# Surrogate-model predictions for known or invented materials

As2Pd3Pt3Se2 in P3m1, trigonal; ML-DFT-r2SCAN; sunlight absorbed by an opaque piece: 40 %